A fitted model's guesses for real and hypothetical materials

With ML-r2SCAN, we obtain for BeAl10O16 [Pbcn] a K$_0$ of 243 GPa. Calculations on Sn$_{13}$Si$_3$ [Pm-3m, No. 221] with ML-r2SCAN yield a K$_0$ of 49.5 GPa.